Ba2Sr3Ca10Cd10Te10As10 (P-1), neutral Te vacancy, Te-rich
functional: ML-DFT (r2SCAN)
defect formation energy: 3.82 eV

BaAg2SiSe3S (-121) surface (P1)
functional: ML-r2SCAN+rVV10
ionization energy: 5.00 eV

fcc In, dilute Y dopant
functional: ML-DFT (r2SCAN)
heat of solution from its element: -1.50 eV

Na3Sr2PaO6 (C2/m)
functional: ML-DFT (r2SCAN)
mean electron mass: 28 m_e

CaPbMgWO6 (P-1)
functional: ML-hybrid DFT (HSE06)
estimated band gap: 3.80 eV

Sc2Ta3N4 (P-421m)
functional: ML-DFT (r2SCAN)
energy of formation: -1.57 eV/atom

Ga(010)/Ca-terminated CaSnO3(010) (orthorhombic perovskite structure)
functional: ML-r2SCAN+rVV10 with HSE06 band edges
electron barrier: 0.35 eV

I41/amd Sn(101) on R-3 BaSnF6(11-20)
functional: ML-r2SCAN+rVV10
remark: this method failed a lab check
work of separation: 0.25 J/m²

monolayer GaSe on RhTe2
functional: ML-r2SCAN+rVV10 with HSE06 band edges
remark: this method failed a lab check
electron barrier: 1.46 eV

junction between ZnO and AlxGa1−xN (x = 0.3125) on ZnO(0001)
functional: ML-HSE06 + SOC
remark: this method failed a lab check
hole barrier from the first layer into the second: 0.20 eV

MoC (P-6m2), neutral Mo-site vacancy, μ_Mo at the Mo-rich limit
functional: ML-DFT (r2SCAN)
defect formation energy: 6.21 eV

amorphous Si2Nb2O9 on Si
functional: ML-r2SCAN with hybrid band edges
remark: a learned potential made the glass; this method failed a lab check
electron barrier: 0.64 eV

a-Hf3Te15Se82 (at.%)
functional: ML-r2SCAN with HSE06's shift
remark: a learned potential made the glass; this method failed a lab check
estimated Tauc gap: 1.10 eV

Fe(110)/monolayer GeSe contact
functional: ML-r2SCAN+rVV10
unrelaxed work of separation: 3.29 J/m²

VRh on GaSb(001)
functional: ML-r2SCAN with HSE06 band edges
remark: this method failed a lab check
electron barrier: 0.42 eV

InP/Al0.25Ga0.75Sb on InP(110)
functional: ML-HSE06 + SOC
remark: this method failed a lab check
electron barrier from the first layer into the second: 0.46 eV

NiPdAs6 (01-12) surface (P-3m1)
functional: ML-DFT (r2SCAN)
work function: 4.83 eV

2L-VGeTe3
functional: ML-r2SCAN+rVV10
remark: this method failed a lab check
work of separation: 0.299 J/m²

K2HgS2 (P21/c)
functional: ML-DFT (r2SCAN)
mean electron mass: 0.55 m_e

ScGa4Bi3S12 (P21/c)
functional: ML-DFT (r2SCAN)
mean electron mass: 1.21 m_e

B4NP3 (Pmn21), (010) surface
functional: ML-DFT (r2SCAN)
ionization energy: 5.03 eV

a-SiO2 with a Rh3Sn overlayer
functional: ML-DFT (r2SCAN)
remark: a learned potential made the glass; this method failed a lab check
effective work function: 4.49 eV

GaAs0.5Sb0.5/Al0.625Ga0.375As0.375Sb0.625 on GaAs(001)
functional: ML-HSE06 + SOC
remark: this method failed a lab check
electron barrier from the first layer into the second: -0.04 eV

La7Y5 (C2/m)
functional: ML-DFT (r2SCAN)
phonon-limited resistivity at 300 K: 130 μΩ cm